Within ML-r2SCAN+rVV10, trigonal MgI₂ (magnesium iodide) (space group P3̄m1, #164) is found to have a κL (avg., isotopically pure, 300 K, r2SCAN-BTE) of 2.7 W m-1 K-1. Within ML-r2SCAN, monoclinic RbLi(NO₃)₂ (space group P2₁, #4) (at 300 kelvin) is found to have a lattice thermal conductivity without isotope scattering of 0.6 W m-1 K-1. Zn2Cd3S5 (space group Cmc21) (temperature: 300) was studied in ML-r2SCAN+rVV10, where its κL (avg., isotopically pure, 300 K, r2SCAN-BTE) equals 7 W m-1 K-1. Within ML-r2SCAN, orthorhombic Pb₂PtO₄ (lead platinum oxide) (space group Pbam, #55) is found to have a κL (avg., isotopically pure, 300 K, r2SCAN-BTE) of 3.1 W m-1 K-1. Ga2Ge3S2 (space group P1) was studied in ML-r2SCAN+D4, where its κL (avg., isotopically pure, 300 K, r2SCAN-BTE) equals 12 W m-1 K-1. Within ML-r2SCAN, Zn2Sn2As3P (space group C2) is found to have a κL (avg., isotopically pure, 300 K, r2SCAN-BTE) of 19 W m-1 K-1. Within ML-r2SCAN, triclinic RbCrInHg₂SbSe₅ (space group P1, #1) (temperature: 300) is found to have a κL (avg., isotopically pure, 300 K, r2SCAN-BTE) of 0.3 W m-1 K-1. Within ML-r2SCAN+U, Ag2Zn2SiO5 (space group P1) (at 300 K) is found to have a lattice thermal conductivity without isotope scattering of 1.2 W m-1 K-1.